Surrogate-model predictions

ML-estimated r2SCAN+rVV10 run on P42/mnm RuO2(100) on Pnma Fe3C(010) finished: work of separation = 4.62 J/m²
ML-estimated r2SCAN+rVV10 run on P63/m Nb3S4(10-10) on Pm-3m TiRu(110) finished: work of separation = 2.39 J/m²
ML-estimated r2SCAN+rVV10 run on cubic Pd3Sn(111)/cubic YZn(111) finished: work of separation = 2.86 J/m²
ML-estimated r2SCAN+rVV10 run on Ca(111) on B-ended MgB2(0001) (aluminium diboride structure) (remark: this method has passed no lab check, and failed one on pairs that react) finished: work of separation = 3.53 J/m²
ML-estimated r2SCAN+rVV10 run on cubic platinum(111)/cubic niobium(100) finished: work of separation = 5.42 J/m²
ML-estimated r2SCAN+rVV10 run on monoclinic niobium triselenide (001)/cubic Nb3Al2C(110) finished: work of separation = 2.2 J/m²
ML-estimated r2SCAN+rVV10 run on P-421c Pd4Se(100) on P6/mmm LaCu2(10-11) finished: work of separation = 3.54 J/m²
ML-estimated r2SCAN+rVV10 run on Cmc21 Zn2PN3(100) on R-3c NaNO3(10-11) finished: work of separation = 0.59 J/m²
ML-estimated r2SCAN+rVV10 run on cubic cobalt(111)/tetragonal Ba3In2O6(001) (remark: this method failed a lab check: work of separation) finished: work of separation = 0.94 J/m²
ML-estimated r2SCAN+rVV10 run on Pm-3m NdHg(111) on I4/mmm WSi2(110) finished: work of separation = 2.61 J/m²
ML-estimated r2SCAN+rVV10 run on strontium(111) in contact with dimolybdenum nitride (100) (anti-anatase type) (remark: this method has passed no lab check, and failed one on pairs that react) finished: work of separation = 1.76 J/m²
ML-estimated r2SCAN+rVV10 run on orthorhombic copper antimony disulfide (001)/tetragonal Zr3GeO8(101) finished: work of separation = 0.98 J/m²